Estimated by a model fitted to DFT

According to ML-HSE06, a Na interstitial beside Zr on the Si site in orthorhombic Si2N2O (remark: shallow levels aren't counted) has a +1/0 thermodynamic level (from VBM) of 4.7 eV.

According to ML-predicted HSE06, In on Ga's site next to interstitial Li in zinc-blende GaP has a neutral binding energy of 0.06 eV.

At the ML-predicted HSE06 level, a complex of fluorine at an oxygen site and iodine replacing an oxygen atom in monoclinic HfO2 shows a binding energy at E_F = the conduction band's bottom of 1.22 eV.

At the ML-predicted HSE06 level, Mg on Si's site next to Re on Si's site in ZrSiO4 (I41/amd) shows a binding energy of the pair in charge state 0 of 1.4 eV.